Estimates, from a fitted model

Table. ML-estimated second-order elastic constant C44 [GPa].
EuNi4Au 65
Sm3SiNi2 30.1
ZnCrPt 79
Cs3K2Pb4Br15 6.2
K0.95Ag0.05O1.87 4.76
Tb0.1Y0.9B6 39.3
Sr2H3Cl 25.9
Rb5MnCl7 6.9
RhAsO4 84
cubic NiMoPt6 (Pm-3m) 117
BaV2CdO7 25.0
Mn2.187Co0.243Fe0.47Ca0.12Ga1.98Si3O12 79
CdCl 10.3
NaK3Cr1.99W0.01O8 14.9
Sr2BiI7 7.5
KRbCl1.96Br0.04 5.4
YbGd3I9Cl3 7.7
Sn7Zr3 46.2
Hf0.34Y0.66O1.909 84
ZrO12 7.0
Cr2.94Nd0.06Os (Pm-3n) 102
Sc6SeS12 33.9
Mn6LaRu(BO3)6 47.7
cubic Li0.98In0.02Cl (Fm-3m) 23.4
Sn3SI4 14.1
CaF6 6.3
potassium hexabromotitanate 8.9
Sr3AlInP4 30.8
Er2Ge2Se7 18.9
CsRbCl2 5.6
V0.9Cr0.1 34.9
Cs2CeBaCl8 6.7